amorphous HfO2 covered by Fe3Mo
functional: ML-r2SCAN
remark: a learned potential made the glass
W_sep (unrelaxed): 2.52 J m⁻²

a-(SiO2)0.69(ZnO)0.24(MgO)0.07
functional: ML-r2SCAN+rVV10
remark: a learned potential made the glass
formation energy E_f: -2.70 eV atom⁻¹

Na3RuH7 (space group P42/mnm)
functional: ML-r2SCAN
electronic part of the relative permittivity (ε_el): 3.20

P-3m1 BaMg2As2(0001) on F-43m AlSb(110)
functional: ML-r2SCAN+rVV10 with HSE06 band edges
ΔE_v (film relative to the substrate): -0.39 eV

Rb3NaSe2 (space group Ibam), (010) surface
functional: ML-r2SCAN
E_vac − E_VBM: 3.03 eV

Be1 F6 Gd1 K1 (space group P2_1/m, No. 11)
functional: ML-HSE06
estimated band-gap energy: 9.60 eV

Fe5 In4 Si1 (space group P1, No. 1)
functional: ML-r2SCAN
estimated band-gap energy: 0.00 eV

tetragonal NbP(101)/cubic CaSe(100) junction
functional: ML-r2SCAN+rVV10
remark: this method failed a lab check
interface separation energy: 0.93 J m⁻²

Ba1 Rh1 Ru1 Si2 (space group I-4m2, No. 119)
functional: ML-r2SCAN
modulus of rigidity: 54 GPa

Pd(111)/SrO(110) interface
functional: ML-r2SCAN+rVV10
remark: this method failed a lab check
work of interfacial separation per unit area: 1.55 J m⁻²

Ir(001)/La-terminated La2SiO5(010) interface
functional: ML-r2SCAN+rVV10 with HSE06 band edges
electron barrier height: 3.08 eV

CoNi7 (space group Fm-3m)
functional: ML-r2SCAN
ΔE_f: 0.00 eV atom⁻¹